cubic RbF(100) on trigonal Ge3N4(10-10) was studied in ML-r²SCAN+rVV10 with HSE06 band edges, where its valence band step from Ge3N4 to RbF equals -2.94 eV.
a CoSi2(111) contact to ML GeS was studied in ML-r²SCAN+rVV10, where its rigid work of separation equals 1.18 J m-2.
Within ML-r2SCAN, Ba2 Nd2 O5 in C2/c (temperature: 300) is found to have a r2SCAN-BTE orientationally averaged lattice thermal conductivity at room temperature in the isotopically pure limit of 2.05 W/(m K).
Within ML-r²SCAN+rVV10, a tetragonal ThSiO4(100)/tetragonal Ag2ZnSnS4(110) stack (remark: this method failed a lab check) is found to have a work of separation (WoS) of 0.78 J m-2.
CoSi on CdSe(10-10) was studied in ML-r2SCAN, where its interface energy E_int equals 1.89 J m-2.
Within ML-r²SCAN+rVV10 with HSE06 band edges, R-3m BaGeF6(11-20) on F-43m CdS(111)B, fit 3 is found to have a valence band step from CdS to BaGeF6 of -4.53 eV.
C2 Ga1 Ta1 in P6_3/mmc was studied in ML-r2SCAN, where its ΔHf equals 0.00 eV/atom.
Within ML-r²SCAN with HSE06 band edges, C on P's site in Cu4SiP8 in I41/a (remark: further charges may be stable) is found to have a (0/−) level relative to the valence band maximum of 0.12 eV.